1. Ca4MnSiSb2 [I4/mcm]: ML-r2SCAN meta-GGA plasma frequency 1.10 eV
2. La10Si8Ge3 [P-62m, hexagonal]: ML-r2SCAN meta-GGA plasma frequency 1.87 eV
3. YPd7Bi2 [Im-3m, cubic]: ML-r2SCAN meta-GGA plasma frequency 3.73 eV
4. Sc3Ge6Bi2Pd3 [Cmmm, orthorhombic]: ML-r2SCAN meta-GGA plasma frequency 3.80 eV
5. Y2LaFe9 [R-3m, rhombohedral]: ML-r2SCAN meta-GGA plasma frequency 2.83 eV
6. Sc5Zr5Bi6 [Amm2, orthorhombic]: ML-r2SCAN meta-GGA plasma frequency 2.09 eV
7. BaNiCuSb2 [I-4m2, tetragonal]: ML-r2SCAN meta-GGA plasma frequency 3.92 eV
8. Y7Ga16Pb [R3m, rhombohedral]: ML-r2SCAN meta-GGA plasma frequency 3.15 eV
9. Mg6AuIn [P-1, triclinic]: ML-r2SCAN meta-GGA plasma frequency 5.96 eV
10. PtInAl [Pnma, orthorhombic]: ML-r2SCAN meta-GGA plasma frequency 6.21 eV
11. Co4B2H [I-42m]: ML-r2SCAN meta-GGA plasma energy in r2SCAN 3.12 eV
12. B2Sc4Sn3O2 [I4/mmm]: ML-r2SCAN meta-GGA plasma frequency 3.37 eV
13. Hf2Ni2Si [P4/mbm, tetragonal]: ML-r2SCAN meta-GGA plasma frequency 3.69 eV
14. Ba8Tl2O [C2/m, monoclinic]: ML-r2SCAN+rVV10 plasma frequency 1.20 eV
15. CsTi4S8 [R-3m, rhombohedral]: ML-r2SCAN meta-GGA plasma frequency 1.84 eV
16. HoCd3 [Cmcm, orthorhombic]: ML-r2SCAN meta-GGA plasma frequency 4.67 eV
17. Mg3Pd12Ga [P4/mmm, tetragonal]: ML-r2SCAN meta-GGA plasma frequency 4.80 eV
18. Zr12GaSb2C12 [P-3m1, trigonal]: ML-r2SCAN meta-GGA plasma frequency 3.08 eV
19. SrAlSn3 [I4mm, tetragonal]: ML-r2SCAN meta-GGA plasma frequency 5.99 eV
20. Ca3Sc6Ni32Pd16 [R3m, rhombohedral]: ML-r2SCAN meta-GGA plasma frequency 2.65 eV
21. VNi2 [I4/mmm, tetragonal]: ML-r2SCAN meta-GGA plasma frequency 4.21 eV
22. Hf5CuGe3 [P6_3/mcm, hexagonal]: ML-r2SCAN meta-GGA plasma frequency 3.07 eV
23. La3Ag4In4 [Immm, orthorhombic]: ML-r2SCAN meta-GGA plasma frequency 3.26 eV
24. Al15Cr3Co20Ru6 [Pbam, orthorhombic]: ML-r2SCAN meta-GGA plasma frequency 2.05 eV